amorphous Sn40Zn26Si22Hf12 oxide by ML-r2SCAN+rVV10 (remark: a learned potential made the glass) -> ΔEf -2.24 eV/atom
a-Co–Hf–B–P (58 at.% Co, 15 at.% Hf, 16 at.% B and 11 at.% P) by ML-r²SCAN (remark: a learned potential made the glass) -> ΔEf -0.27 eV/atom
MgSeO4 in Pna21 by ML-r²SCAN -> high-frequency dielectric constant ε∞ (r2SCAN) 2.76
Cr2NiTe4 in P6_3/mmc, no. 194, one chromium and one nickel atom with their lattice sites swapped, charge: 0 by ML-r2SCAN+rVV10 -> defect formation energy E_form of a closely spaced antisite pair 0.28 eV